Machine-learning estimates, not calculations

## orthorhombic perovskite-type LaInO3(010) with an Ir(001) overlayer
estimated r2SCAN+rVV10 results
remark: this method failed a lab check: a work of adhesion's change between two substrates
work of interfacial separation per unit area: 2.5 J/m2

## hexagonal Hf(0001)/tetragonal Zr3Te(110) stack
estimated r2SCAN+rVV10 results
interface separation energy: 3.8 J/m2

## I4/mcm Cr5B3(001) on Fm-3m LaMg3(100)
estimated r2SCAN+rVV10 results
interface separation energy: 3.1 J/m2

## Pm-3m NbRh3(100) on P21/m HfSe3(001)
estimated r2SCAN+rVV10 results
remark: this method failed a lab check: work of separation
interface separation energy: 2.2 J/m2